Surrogate-model predictions

Q: What does surrogate HSE06 give for one Ti atom in place of a host Cd atom next to Ga on the Cd sublattice in zinc-blende CdTe (remark: shallow levels aren't counted)?
A: The thermodynamic charge transition level (+3/+2) from the valence band is 0.56 eV.

Q: What does ML-HSE06 give for the nearest-neighbour pair of Ti substituting for Al and K at an interstitial site in alpha-Al2O3?
A: The neutral binding energy is 2.75 eV.